Nb3SrBr9 (P-1)
functional: ML-DD-r²SCANH with spin-orbit coupling
offset of the lowest direct gap above the band gap computed with DD-r²SCANH: 0.01 eV

KHg4In5Se6S6 (P1)
functional: ML-DD-r²SCANH with spin-orbit coupling
offset of the lowest direct gap above the band gap computed with DD-r²SCANH: 0.00 eV

Cu2ScGaS4 (I-4)
functional: ML-DD-r²SCANH with spin-orbit coupling
offset of the lowest direct gap above the band gap computed with DD-r²SCANH: 0.11 eV

Sr2Ge5N8 (Pmn21)
functional: ML-DD-r²SCANH with spin-orbit coupling
offset of the lowest direct gap above the band gap computed with DD-r²SCANH: 0.01 eV

HfZnGe3O9 (R-3)
functional: ML-DD-r²SCANH with spin-orbit coupling
offset of the lowest direct gap above the band gap computed with DD-r²SCANH: 0.09 eV

Lu2Ba2O5 (Ima2)
functional: ML-DD-r²SCANH with spin-orbit coupling
offset of the lowest direct gap above the band gap computed with DD-r²SCANH: 0.00 eV

PaCa2P3 (C2/m)
functional: ML-DD-r²SCANH with spin-orbit coupling
offset of the lowest direct gap above the band gap computed with DD-r²SCANH: 0.10 eV

MgSiAsP (I212121)
functional: ML-DD-r²SCANH with spin-orbit coupling
offset of the lowest direct gap above the band gap computed with DD-r²SCANH: 0.00 eV